According to ML-r2SCAN meta-GGA, the diamond(110)/Pd3P interface has an interfacial energy per unit area (γ_int) of 4.40 J/m2.
At the ML-r2SCAN meta-GGA level, ScPd3 on CdSe(0001) shows an interfacial energy per unit area (γ_int) of 0.21 J/m2.
At the ML-r2SCAN meta-GGA level, Re on Si(110) shows an interfacial energy per unit area (γ_int) of 0.93 J/m2.
At the ML-r2SCAN meta-GGA level, the O-terminated diamond(110)/RhGe interface shows an interfacial energy per unit area (γ_int) of 1.26 J/m2.